Estimates for ideal, clean interfaces

P213 FeSi(100) on P3m1 CuScS2(11-20) by ML-estimated r2SCAN+rVV10 => work of separation 2.04 J/m²
film of Ca (111) on Sr-terminated SrZrO₃ (010) (orthorhombic perovskite type) by ML-estimated r2SCAN+rVV10 (remark: this method failed a lab check: a work of adhesion's change between two substrates) => work of separation 0.83 J/m²
R3m MoS2(0001) on P31c Si3N4(10-10) by ML-estimated r2SCAN+rVV10 => work of separation 0.7 J/m²
TaN (10-10) [P-6m2] on top of orthorhombic CaZrO₃ (010) by ML-estimated r2SCAN+rVV10 (remark: this method failed a lab check: work of separation) => work of separation 1.77 J/m²
β-BeO₂H₂ (011) on top of tetragonal GeO₂ (100) by ML-estimated r2SCAN+rVV10 => work of separation 1.11 J/m²
C2/m Pt3Si(11-1) on P42/mnm MgF2(101) by ML-estimated r2SCAN+rVV10 (remark: this method failed a lab check: work of separation) => work of separation 0.61 J/m²
cuprite Cu₂O (111) on top of orthorhombic GeF₂ (101) by ML-estimated r2SCAN+rVV10 => work of separation 0.77 J/m²
monoclinic TaSb₂ (001) on top of tetragonal CoPt (101) by ML-estimated r2SCAN+rVV10 => work of separation 3.64 J/m²
cubic TiIr₃ (110) on top of fcc Pd (100) by ML-estimated r2SCAN+rVV10 => work of separation 4.89 J/m²
cubic Laves phase PrPt₂ (100) on top of tetragonal InGaP₂ (112) [zincblende (110)] by ML-estimated r2SCAN+rVV10 (remark: this method failed a lab check: work of separation) => work of separation 2.21 J/m²
hexagonal NbAu₂ (11-20) on top of hexagonal PbI₂ (0001) [4H polytype] by ML-estimated r2SCAN+rVV10 (remark: this method failed a lab check: work of separation) => work of separation 0.63 J/m²
TiSi₂ (001) [Fddd] on top of hexagonal LaSeF (0001) by ML-estimated r2SCAN+rVV10 (remark: this method failed a lab check: work of separation) => work of separation 1.28 J/m²